Q: What does ML-r2SCAN+rVV10 give for 1L-WSi₂N₄ in contact with CuZn(110)?
A: The energy per unit area to separate the interface into unrelaxed slabs is 0.36 J m-2.

Q: What does ML-r2SCAN+rVV10 give for an orthorhombic AuReZr₆(001) slab [Pmm2]?
A: The work function Φ is 3.57 eV.

Q: What does ML-PBEsol + spin-orbit coupling give for BaIrCu [P213]?
A: The resistivity ρ at 300 K is 61 μΩ·cm.

Task: estimate the ML-r2SCAN+rVV10 with HSE06 band edges result for 1L-SnS in contact with Zn(0001) (remark: this method failed a lab check).
Answer: n-type barrier height 0.89 eV

Q: What does ML-r2SCAN+rVV10 give for Cmce Ga(100) on P63/mmc Ti3Al(0001) (remark: this method failed a lab check)?
A: The work of separation per unit area is 3.09 J m-2.

Q: What does ML-r2SCAN+rVV10 give for glassy 28.6Ta₂O₅–38.6SiO₂–14.3Al₂O₃–18.6HfO₂ (mol%) (remark: a learned potential made the glass)?
A: The formation energy relative to the pure elements is -3.10 eV/atom.

Q: What does ML-r2SCAN give for a tetragonal Al₂MgCo₃(110) slab [P4/mmm]?
A: The work function Φ is 4.60 eV.

Task: estimate the ML-r2SCAN+rVV10 with HSE06 band edges result for a P6₃/mmc Zr₂InN(0001)/R3̄m NaRhO₂(0001) stack (remark: this method failed a lab check).
Answer: n-type barrier height 2.16 eV

Task: estimate the ML-r2SCAN+rVV10 result for glassy As₆₅B₃₅ (2.268 g/cm3) (remark: a learned potential made the glass).
Answer: formation energy relative to the pure elements 0.21 eV/atom

Task: estimate the ML-HSE06 result for chalcopyrite ZnSiSb₂.
Answer: predicted band-gap energy 1.15 eV

Task: estimate the ML-r2SCAN with HSE06's shift result for glassy 49SnO₂–35GeO₂–11WO₃–5TiO₂ (mol%) (remark: a learned potential made the glass; this method failed a lab check).
Answer: predicted Tauc band gap 3.50 eV

Task: estimate the ML-r2SCAN+rVV10 result for glassy 88.9ZrO₂–11.1Ta₂O₅ (mol%) (remark: a learned potential made the glass).
Answer: formation energy relative to the pure elements -3.53 eV/atom

Q: What does ML-r2SCAN+rVV10 give for monolayer Bi2Se3 on RhTe2?
A: The energy per unit area to separate the interface into unrelaxed slabs is 0.30 J m-2.

Task: estimate the ML-r2SCAN result for amorphous As29Se71 (remark: a learned potential made the glass).
Answer: static relative permittivity 10.3

Q: What does ML-r2SCAN with HSE06 band edges give for Hf3Si2 on AlGaN2(000-1) (remark: this method failed a lab check)?
A: The n-type barrier height is 1.66 eV.

Q: What does ML-r2SCAN give for Mo3S4 on In2AsP(001)?
A: The interface energy is 0.60 J m-2.

Task: estimate the ML-r2SCAN result for a neutral molybdenum vacancy (VMo) in triclinic MoO₃ [P1̄] (Mo-rich regime).
Answer: E_form 11.82 eV

Q: What does ML-r2SCAN give for rhombohedral In₅Zn₂Sc₄ [R3̄m]?
A: The formation enthalpy is -0.42 eV/atom.

Task: estimate the ML-r2SCAN result for a tetragonal Pt₂SrB₂N(001) slab [I4/mmm].
Answer: work function Φ 2.15 eV

Task: estimate the ML-r2SCAN+rVV10 with HSE06 band edges result for the R3̄m Ba₃Nb₂O₈(0001)/I4̄2m Cu₂HgGeS₄(110) heterointerface.
Answer: Ev(film) - Ev(substrate) -1.73 eV

Task: estimate the ML-r2SCAN+D3 result for glassy Ge₂₁Se₆₂As₁₇ (remark: a learned potential made the glass).
Answer: predicted E_gap (excl. tail states) 1.76 eV

Q: What does ML-r2SCAN give for the SiO₂–crystalline Ag interface (remark: a learned potential made the glass; this method failed a lab check)?
A: The eWF is 4.13 eV.

Task: estimate the ML-r2SCAN+rVV10 result for Sr3Rh3Bi4 [Cmcm].
Answer: formation enthalpy -0.61 eV/atom

Q: What does ML-r2SCAN+rVV10 give for a monoclinic InPd₃As₃(010) slab [Pc]?
A: The specific surface energy is 1.01 J m-2.

Q: What does ML-r2SCAN+U give for hexagonal KPuO₅C [P6₃/mmc]?
A: The mh* is 32.1 m_e.

Q: What does ML-r2SCAN+rVV10 give for amorphous Mo80P16B4 oxide (remark: a learned potential made the glass)?
A: The Young's modulus is 41.9 GPa.

Task: estimate the ML-r2SCAN+rVV10 result for Fm-3m VN(100) on C2/m HgCdO2(100) (remark: this method failed a lab check).
Answer: work of separation per unit area 1.34 J m-2

Q: What does ML-r2SCAN give for trigonal Y₄Te₃Se [P3̄m1]?
A: The resistivity ρ at 300 K is 69 μΩ·cm.

Q: What does ML-r2SCAN+rVV10 with HSE06 band edges give for a P2₁/c MoO₂(101̄)/Cmme Pb₂OClF(001) stack (remark: this method failed a lab check)?
A: The n-type barrier height is 0.88 eV.

Task: estimate the ML-r2SCAN result for GaZr2TaO8 [I-4].
Answer: average electron effective mass 2.49 m_e

Task: estimate the ML-r2SCAN+rVV10 result for Pm3̄m TmAu(110)/P6₃/mmc Ru(0001), fit 2 (remark: this method failed a lab check).
Answer: work of separation per unit area 3.58 J m-2

Q: What does an ML model of a learned potential give for amorphous Si48Mg38Sc14 oxide?
A: The mass per unit volume is 2.74 g/cm^3.